- LaAs3O9 (space group #11), lanthanum diffusion via vacancies, ion charge: 3, path: the easiest: ML-HSE06 on a learned potential's paths migration energy ΔEm 2.41 eV
- Zr3Lu2C2O4 (space group #164), zirconium diffusion via vacancies, path: the easiest: ML-r2SCAN on a learned potential's paths migration energy ΔEm 3.10 eV
- manganese metagermanate (space group #2), manganese diffusion via vacancies, ion charge: 2, path: the easiest: ML-r2SCAN+U on a learned potential's paths migration energy ΔEm 0.98 eV
- Mg4CuNi3Pd19 (space group P-3m1), Pd migration by the vacancy mechanism, path: the easiest: ML-r2SCAN on a learned potential's paths migration energy ΔEm 0.89 eV
- Zr3Zn3C (space group Fd-3m), Zn migration by the vacancy mechanism, path: the easiest: ML-r2SCAN on a learned potential's paths migration energy ΔEm 0.81 eV
- tantala (space group #12), oxygen diffusion via vacancies, ion charge: -2, path: the easiest: ML-r2SCAN on a learned potential's paths migration energy ΔEm 1.03 eV
- MgF2 (space group I41/amd), Mg migration by the interstitial mechanism, charge: 2, path: the easiest: ML-r2SCAN on a learned potential's paths migration energy ΔEm 0.60 eV
- Lu7Ti4Ga3O23 (space group P4/mbm), Lu migration by the vacancy mechanism, charge: 3, path: the easiest: ML-r2SCAN on a learned potential's paths migration energy ΔEm 2.28 eV
- C8H6AgN3O2 (space group P21/c), C migration by the vacancy mechanism, charge: 3, path: the easiest: ML-r2SCAN+U on a learned potential's paths migration energy ΔEm 1.01 eV
- Zr8O2N3 (space group #166), oxygen diffusion via vacancies, path: the easiest: ML-r2SCAN on a learned potential's paths migration energy ΔEm 2.38 eV
- ordered Ca0.125Ba0.875S (space group #156), S_{i} migration, path: the easiest: ML-r2SCAN on a learned potential's paths migration energy ΔEm 0.61 eV
- Tb2MgZrO6 (space group P21/c), O migration by the vacancy mechanism, charge: -2, path: the easiest: ML-HSE06 on a learned potential's paths migration energy ΔEm 0.62 eV
- SnTiO4 (space group #119), O_{i} migration, path: the easiest: ML-r2SCAN on a learned potential's paths migration energy ΔEm 1.16 eV
- calcium cyanamide (space group #122), Ca_{i} migration, ion charge: 2, path: the easiest: ML-HSE06 on a learned potential's paths migration energy ΔEm 0.42 eV
- Ba4TeO6 (space group #167), barium diffusion via vacancies, ion charge: 2, path: the easiest: ML-HSE06 on a learned potential's paths migration energy ΔEm 1.28 eV
- SnLuKF6 (space group #82), F_{i} migration, ion charge: -1, path: the easiest: ML-r2SCAN on a learned potential's paths migration energy ΔEm 0.26 eV
- OsCrO4 (space group #14), oxygen diffusion via vacancies, ion charge: 2, path: the easiest: ML-r2SCAN on a learned potential's paths migration energy ΔEm 1.54 eV
- Li2GeSe3 (space group #9), Li_{i} migration, ion charge: 1, path: the easiest: ML-r2SCAN+rVV10 on a learned potential's paths migration energy ΔEm 0.25 eV
- Ti7ZrMg8O24 (space group #107), magnesium diffusion via vacancies, ion charge: 2, path: the easiest: ML-r2SCAN on a learned potential's paths migration energy ΔEm 1.46 eV
- Ag2TeSeS2 (space group #9), selenium diffusion via vacancies, ion charge: 2, path: the easiest: ML-r2SCAN on a learned potential's paths migration energy ΔEm 0.77 eV
- ordered In0.5Ga0.5O (space group #119), Ga_{i} migration, path: the easiest: ML-r2SCAN+rVV10 on a learned potential's paths migration energy ΔEm 0.76 eV
- Ni3Bi4O8 (space group #139), Bi_{i} migration, ion charge: 3, path: the easiest: ML-r2SCAN+U on a learned potential's paths migration energy ΔEm 1.11 eV
- Mo2CaO4 (space group #62), Ca_{i} migration, ion charge: 2, path: the easiest: ML-HSE06 on a learned potential's paths migration energy ΔEm 1.17 eV
- NaSe2 (space group Pa-3), Na migration by the interstitial mechanism, path: the easiest: ML-r2SCAN on a learned potential's paths migration energy ΔEm 0.14 eV